# Properties predicted by machine learning for real and hypothetical materials

a-Al0.68Zr0.17Ge0.15O1.66; ML-r2SCAN with HSE06's shift (remark: a learned potential made the glass; this method failed a lab check); predicted Tauc gap: 5.4 eV
a-Ti0.07Ge0.61Se0.12S0.2; ML-r2SCAN with HSE06's shift (remark: a learned potential made the glass; this method failed a lab check); predicted Tauc gap: 0.7 eV